Estimated by a model fitted to DFT

When In-site Lu with an adjacent In vacancy, q = -3 in bixbyite In2O3 is calculated with surrogate r2SCAN, the activation energy for migration is 2.53 eV.
When iodine migration by the interstitial mechanism in Si3N4 (P63/m) (β-phase, charge -1) is calculated with ML-predicted HSE06, the migration barrier is 0.08 eV.
We ran ML-estimated r2SCAN on Pd migration by the interstitial mechanism in GeO2 (P42/mnm) (rutile, charge 0) and found that its diffusion barrier is 0.41 eV.
When interstitial As atoms in the +5 charge state in wurtzite GaN is calculated with ML-estimated r2SCAN, the migration barrier is 2.1 eV.
When P_i [-1] in GaSb (F-43m) (zinc-blende) is calculated with ML-estimated HSE06, the kinetic barrier to long-range diffusion is 0.84 eV.
When vanadium migration by the interstitial mechanism in CdTe (F-43m) (zinc-blende, charge +2) is calculated with ML-predicted HSE, the migration barrier is 1 eV.
When the Mg interstitial [0] in Si2N2O (orthorhombic) is calculated with ML-HSE06, the hopping barrier for long-range diffusion is 0.73 eV.
When As migration by the vacancy mechanism in Ga2O3 (C2/m) (β-phase, on O's site, paired with a vacancy of O, charge +1) is calculated with ML-estimated r2SCAN, the diffusion barrier is 2.44 eV.
When O-site F with an adjacent O vacancy in charge state +1 in BeO (P63mc) (wurtzite) is calculated with ML-estimated r2SCAN, the migration barrier is 4.73 eV.
We ran ML-predicted HSE06 hybrid DFT on diffusion of interstitial vanadium in aluminum arsenide (q=+1) and found that its migration barrier is 1.25 eV.
When As_Te–V_Te pair [0] in zinc-blende ZnTe is calculated with estimated HSE06, the energy barrier for diffusion (excluding formation) is 1.8 eV.
We ran ML-r2SCAN on migration of interstitial Mn in LiTaO3 (R3c) (rhombohedral, charge 0) and found that its migration barrier is 1.14 eV.
When vacancy-mediated Cu_C (V_C partner) in TiC (Fm-3m) (rock-salt) is calculated with ML-estimated r2SCAN, the kinetic barrier to long-range diffusion is 4.5 eV.
We ran estimated r2SCAN on C-site Cr with an adjacent C vacancy carrying total charge 0 in 3C-SiC and found that its migration barrier is 5.74 eV.
When the +1 state of the Pd interstitial in Al2O3 (R-3c) (corundum) is calculated with estimated r2SCAN, the migration barrier is 1.84 eV.
We ran ML-HSE06 on interstitially diffusing Zn [+2] in monoclinic ZrO2 and found that its activation energy for migration is 2.11 eV.
When interstitial Ta atoms in the +3 charge state in HfSiO4 (I41/amd) (zircon-type) is calculated with ML-predicted r2SCAN, the activation energy for migration is 0.96 eV.
When Mo on interstitial sites in charge state +1 in rhombohedral LaAlO3 is calculated with ML-estimated r2SCAN, the hopping barrier for long-range diffusion is 2.09 eV.
When Co in interstitial configuration carrying total charge 0 in ZnSe (zinc-blende) is calculated with ML-r2SCAN, the migration barrier is 0.31 eV.
We ran ML-estimated HSE06 on the 0 state of interstitial N in zinc-blende ZnS and found that its rate-limiting migration barrier is 1.62 eV.
When interstitially diffusing Zr carrying total charge +1 in Si (Fd-3m) (diamond-cubic) is calculated with surrogate HSE06, the energy barrier for diffusion (excluding formation) is 2.42 eV.
When mobile interstitial Ag, q = +2 in Ge (Fd-3m) (diamond-cubic) is calculated with surrogate r2SCAN, the activation energy for migration is 0.43 eV.
We ran ML-predicted r2SCAN on substitutional Ta on the Ag sublattice diffusing with a Ag vacancy in Ag (fcc) and found that its migration energy is 0.7 eV.
When F on interstitial sites in C54 TiSi2 is calculated with ML-estimated r2SCAN, the migration barrier is 0.9 eV.
When diffusing Zr interstitials in the +2 charge state in diamond is calculated with surrogate r2SCAN, the long-range migration barrier is 2.65 eV.
When diffusing Br interstitials [+1] in YF3 (orthorhombic) is calculated with surrogate r2SCAN, the migration enthalpy is 0.89 eV.
We ran estimated r2SCAN on diffusing S interstitials carrying total charge -2 in litharge-type SnO and found that its migration barrier is 0.45 eV.
When In on N moving with a neighbouring V_N in rock-salt TiN is calculated with ML-predicted r2SCAN, the migration energy is 3.69 eV.
We ran estimated r2SCAN on diffusing Hf interstitials in the +2 charge state in WSe2 (P63/mmc) (bulk 2H) and found that its migration barrier is 1.74 eV.
We ran ML-r2SCAN on Fe_Ta + V_Ta complex in bcc Ta and found that its migration barrier is 1.3 eV.
When O-site C with an adjacent O vacancy, q = -2 in ZrSiO4 (zircon-type) is calculated with ML-predicted r2SCAN, the activation energy for migration is 3.92 eV.
We ran ML-estimated r2SCAN on Mn interstitial in charge state +2 in AlN (wurtzite) and found that its migration barrier is 2.08 eV.